Properties predicted by machine learning for known or invented materials (not calculations)

| Compound | Space group | Theory | Shear modulus μ [GPa] |
|---|---|---|---|
| Ca$_{2}$CoAgS | P4/mmm | ML-r2SCAN meta-GGA | 31.5 |
| BaNbO$_{4}$ | P2$_{1}$/c | ML-r2SCAN meta-GGA | 27.6 |
| Pt$_{2}$AuIn$_{4}$ | R-3m | ML-r2SCAN meta-GGA | 24.1 |
| LaYMgO$_{4}$ | P4$_{1}$22 | ML-r2SCAN meta-GGA | 48.1 |
| BaLaRh$_{4}$Si$_{4}$ | P4/mmm | ML-r2SCAN meta-GGA | 61 |
| Mn$_{7}$CrHg$_{8}$O$_{32}$ | P-1 | ML-r2SCAN+rVV10 | 17.5 |
| BaAg$_{2}$GeS$_{4}$ | C222 | ML-r2SCAN+rVV10 | 19.3 |
| CaAuGaO$_{4}$ | R3m | ML-r2SCAN meta-GGA | 33.8 |
| BaRaCu$_{2}$O$_{4}$ | P4/mmm | ML-r2SCAN+U | 53 |
| ZrTiIr2 | P4/mmm | ML-r2SCAN meta-GGA | 83 |
| NpAsS | P4/nmm | ML-r2SCAN+D4 | 53 |
| Zr$_{5}$Zn$_{4}$Hf | P4/mmm | ML-r2SCAN meta-GGA | 42.5 |
| CaMg$_{3}$Hg$_{2}$Bi$_{4}$ | P2/m | ML-r2SCAN+rVV10 | 14.8 |
| K4W3Mo3O20 | P21/m | ML-r2SCAN+U | 21.5 |
| K3Ag4F12 | Im-3 | ML-r2SCAN meta-GGA | 21.3 |
| Ni$_{3}$Zn$_{4}$Ge$_{4}$ | P-43m | ML-r2SCAN meta-GGA | 35.9 |
| BiCu$_{2}$Si$_{2}$ | I4/mmm | ML-r2SCAN meta-GGA | 38.6 |
| Zr$_{4}$Bi$_{3}$Ru$_{3}$O$_{13}$ | P4/nmm | ML-r2SCAN+rVV10 | 71 |
| CsTlNiCrVO$_{5}$(PO$_{4}$) | C2/m | ML-r2SCAN+U | 21.1 |
| Hf$_{3}$MnIr$_{2}$ | P-3m1 | ML-r2SCAN meta-GGA | 81 |
| Sr3In2Pd4 | C2/m | ML-r2SCAN meta-GGA | 19.9 |
| MnPd4 | I4/m | ML-DFT (PBEsol) | 62 |
| Ta$_{2}$Fe$_{3}$NiRhSe$_{14}$ | P4/mmm | ML-r2SCAN+rVV10 | 26.1 |
| LiMg$_{3}$SnB$_{4}$H | P3m1 | ML-r2SCAN meta-GGA | 57 |
| Sr$_{2}$CoCePO$_{3}$ | P4/nmm | ML-r2SCAN meta-GGA | 53 |
| Al$_{13}$Ga$_{3}$Co$_{9}$Mo$_{4}$ | R-3m | ML-r2SCAN+rVV10 | 104 |
| Ge$_{7}$P$_{16}$Se$_{7}$ | C222$_{1}$ | ML-r2SCAN+rVV10 | 15.9 |
| Ta$_{8}$Ti$_{4}$V$_{12}$Zn$_{5}$O$_{45}$ | P1 | ML-r2SCAN meta-GGA | 66 |
| V$_{3}$Te$_{2}$ | I4/mmm | ML-r2SCAN+D4 | 28.1 |
| Ba7SrP8Se24 | P-3 | ML-r2SCAN+rVV10 | 15.0 |
| Bi2Hf4Cu | P-42m | ML-r2SCAN meta-GGA | 44.0 |
| YSrIn$_{2}$ | I-42m | ML-r2SCAN meta-GGA | 22.9 |